Machine-learning estimates, not calculations

BaSnF6(01-12) covered by LiPb(10-11) by ML-predicted r2SCAN+rVV10 (remark: this method failed a lab check: work of separation) => ideal work of separation 0.9 J/m2
Nd(0001) covered by NbGa3(001) by ML-predicted r2SCAN+rVV10 => ideal work of separation 2.7 J/m2
Y(0001) coating on ReB2(11−20) by ML-predicted r2SCAN+rVV10 (remark: this method has passed no lab check, and failed one on pairs that react) => ideal work of separation 3.9 J/m2
Mo2GaC(0001) covered by Ti3SiC2(0001) by ML-predicted r2SCAN+rVV10 => ideal work of separation 6.1 J/m2